In place of calculations or measurements, all entries below give a machine-learned model's estimate of what the named method would yield. Some random noise has been added.

Within ML-HSE06, the neutral-pair binding energy for bulk hexagonal BN with interstitial Ti sitting right next to the P-on-N substitution comes to about 1.33 eV.
For a single O interstitial attached to the vacancy-dopant cluster N3V in Si (remark: all defects neutral), the ML-HSE06 interstitial-to-cluster binding energy is about 0.98 eV.
In the case of the Li interstitial added to a cluster of three Sn substituted next to a vacancy in germanium, the interstitial trapping energy (energy before capture minus energy after, neutral charge states throughout) from ML-HSE06 is 0.84 eV.
ML-r2SCAN | Ga on the Si sublattice at the boundary between Si(111) and a film of Ag3Sb (relaxed from COD 1510041) (remark: an idealized interface) | best-site segregation energy | -0.8 eV
Note that the ML-r2SCAN+rVV10 work of separation (relaxed separated slabs minus the joined interface, per unit area, with the impurity on its preferred side) for the interface between Mo(110) and Mo-ended cubic perovskite-type SrMoO3(001) containing H at an areal density of 9.6 nm^-2 (remark: this method has passed no lab check, and failed one on pairs that react) is 1.8 J/m2.
Checked the ML-HSE06 stepwise interstitial binding energy for the defect in germanium made by adding a single B interstitial to a vacancy with three Se on neighbouring lattice sites (remark: all defects neutral) and got 1.29 eV.
What does ML-HSE06 give for the attachment energy (one extra neutral interstitial joining a neutral cluster, positive if bound) of interstitial Co added to the vacancy-centred NV cluster in Ge (Fd-3m)? about 3.0 eV.
The short answer is that the ML-HSE06 defect-pair binding energy (all species neutral, positive for attraction) for substitutional Au on the Si site and Co at an interstitial site on neighbouring sites in SiGe is 1.7 eV.
The segregation energy (negative when the best interface site is more stable than a site inside the semiconductor) that ML-r2SCAN assigns to an interface between NbCr2 (relaxed from COD 1524739) and Si(001) containing Te on a host lattice site (remark: an idealized interface) is -2.5 eV.
Next is silicon containing Mn on the Si sublattice and an extra Ta atom between lattice sites as nearest neighbours (remark: all defects neutral), where ML-HSE06 puts the defect-defect binding energy at 2.7 eV.
Applied to the H_i defect adjacent to substitutional Ga on the Al site in α-Al2O3, ML-HSE06 gives the binding energy (drop in energy from two distant neutral defects to one neutral pair) as 1.34 eV.
Question: For a defect pair in germanium with Au on a host lattice site next to an interstitial Li atom, what is the association energy (energy released on pairing, with all species neutral) in ML-HSE06? Answer: 1.4 eV.
